Learned estimates of DFT results for materials that may not exist.

## Mg₃Se₂S in #9, Au on the Mg site
an ML model of the study of a defect (r2SCAN+rVV10, against HSE06's band edges) results
remark: further charges may be stable
formation energy of the defect with the Fermi level at mid-gap, under growth conditions that favour it: 1.18 eV

## As₄S₄ in #14, C on the S site
an ML model of the study of a defect (r2SCAN+rVV10, against HSE06's band edges) results
remark: further charges may be stable
formation energy of the defect with the Fermi level at mid-gap, under growth conditions that favour it: 2.99 eV

## Ca₃Ga₂O₆ in #139, antisite Ca on the Ga sublattice, in the growth limit that most favours this defect
ML-r2SCAN with HSE06 band edges results
remark: further charges may be stable
midgap formation energy: 1.31 eV

## Ba₇B₄S₁₃ in #15, interstitial H atom
an ML model of the study of a defect (r2SCAN+rVV10, against HSE06's band edges) results
remark: further charges may be stable
formation energy of the defect with the Fermi level at mid-gap, under growth conditions that favour it: 1.25 eV